Pb (001)/Zr-terminated orthorhombic perovskite-structured CaZrO$_3$ (010) by ML-r2SCAN+rVV10 (remark: this method failed a lab check) → interfacial work of separation 0.53 J m-2
W(110) on IrO2(101) (rutile structure) by ML-r2SCAN+rVV10 (remark: this method failed a lab check) → interfacial work of separation 4.66 J m-2
Bi (0001)/Ta-terminated ε-Fe2N-structured Ta$_2$N (10$\bar{1}$1) by ML-r2SCAN+rVV10 (remark: this method failed a lab check) → interfacial work of separation 2.45 J m-2
Mg(0001) on WO2(111) (tugarinovite structure) by ML-r2SCAN+rVV10 (remark: this method failed a lab check) → interfacial work of separation 1.57 J m-2
Y (0001)/α-MoB-structured WB (112) by ML-r2SCAN+rVV10 (remark: this method failed a lab check) → interfacial work of separation 3.62 J m-2
Au (111)/Mg-terminated cubic perovskite-structured KMgF$_3$ (001) by ML-r2SCAN+rVV10 (remark: this method failed a lab check) → interfacial work of separation 0.48 J m-2
Sb (0001)/Si-terminated FeSi-structured CoSi (111) by ML-r2SCAN+rVV10 (remark: this method failed a lab check) → interfacial work of separation 1.34 J m-2
Os(0001) on WB(110) (α-MoB structure) by ML-r2SCAN+rVV10 (remark: this method failed a lab check) → interfacial work of separation 4.79 J m-2
Cd (0001)/rutile-structured IrO$_2$ (101) by ML-r2SCAN+rVV10 (remark: this method failed a lab check) → interfacial work of separation 1.67 J m-2
Ni (111)/MnP-structured IrSi (011) by ML-r2SCAN+rVV10 (remark: this method failed a lab check) → interfacial work of separation 3.78 J m-2
Pt (111)/TaN-terminated TaN (0001) (ε-TaN type) by ML-r2SCAN+rVV10 (remark: this method failed a lab check) → interfacial work of separation 2.56 J m-2
Ca(001) on K-ended KMgF3(001) (cubic perovskite structure) by ML-r2SCAN+rVV10 (remark: this method failed a lab check) → interfacial work of separation 0.28 J m-2